formula	symmetry	functional	estimated least direct gap [eV]
monoclinic Ba$_4$TiP$_4$	C2, No. 5	ML-HSE06	1.52
monoclinic HgNAlTeSe$_3$	Cc, No. 9	ML-r2SCAN+rVV10	1.48
orthorhombic Ca$_3$Zn$_7$Co$_6$Ge$_3$O$_{28}$	Pnma, No. 62	ML-HSE06	1.69
orthorhombic TlLu$_2$IO$_8$	Cmmm, No. 65	ML-HSE06	2.93
monoclinic CuGdI$_6$	C2, No. 5	ML-r2SCAN+U+rVV10	0.40
monoclinic LaGaTeO$_6$	Pc, No. 7	ML-HSE06	4.68
orthorhombic CaNbVO$_6$	Pca2$_1$, No. 29	ML-HSE06	4.09
tetragonal ordered Mg$_{0.25}$Zn$_{0.75}$Te	I$\bar{4}$2m, No. 121	ML-r2SCAN+rVV10	2.00
tetragonal CsNa$_3$CdMoBr$_9$	I4mm, No. 107	ML-HSE06	2.91
triclinic NiIrPb$_4$W$_2$O$_{12}$	P$\bar{1}$, No. 2	ML-r2SCAN	0.68
triclinic Cs$_2$Sb$_2$As$_4$Te	P$\bar{1}$, No. 2	ML-r2SCAN+rVV10	1.24
BrNOF6	R3	ML-HSE06	4.68
Ca19V3Bi2P12	C2/c	ML-HSE06	0.60
hexagonal KCoP$_3$O$_9$	P$\bar{6}$c2, No. 188	ML-r2SCAN+U	3.79
rhombohedral ordered Sn$_{0.9375}$Si$_{0.0625}$S$_2$	R$\bar{3}$m, No. 166	ML-HSE06	1.92
monoclinic B$_2$SiO$_5$	P2$_1$/c, No. 14	ML-HSE06	8.56
Tl4SnS4	P2/c	ML-HSE06	2.09
orthorhombic RbFe$_2$AlTe$_4$	Ima2, No. 46	ML-HSEsol	2.05
orthorhombic Sn$_2$TeO	Pmc2$_1$, No. 26	ML-r2SCAN	0.97
rhombohedral Se$_6$H$_{12}$POS$_3$	R3m, No. 160	ML-HSE06	2.70
triclinic Ra$_6$MgVP$_8$O$_{28}$	P$\bar{1}$, No. 2	ML-HSE06	3.81
Ga4Ag3Sb3Te16	R3m	ML-r2SCAN	0.54
Mg3Zn9Cd4Se2S14	I4/mmm	ML-r2SCANh	2.36
C13H11CdNO7	P-1	ML-r2SCAN+rVV10	2.96
SrLa2NiTe5	Cmm2	ML-HSE06	1.00
tetragonal AuCl	I4$_1$/amd, No. 141	ML-rev-vdW-DF2	1.22
Cd4GeTe4Se	R3m	ML-r2SCAN+rVV10	1.05
rhombohedral CdIn$_4$As$_4$Se	R3m, No. 160	ML-GW (G0W0 from HSE06)	0.55
monoclinic K$_4$LaPuSb$_2$Te$_8$	P2/m, No. 10	ML-HSE06	1.69
triclinic In$_2$Ga$_5$SnSb$_3$Se$_{13}$	P1, No. 1	ML-HSE06	1.85
triclinic BiSnO$_3$	P$\bar{1}$, No. 2	ML-r2SCAN+U	1.85
triclinic Na$_2$MnTe$_2$W$_3$O$_8$	P$\bar{1}$, No. 2	ML-r2SCAN+U	1.27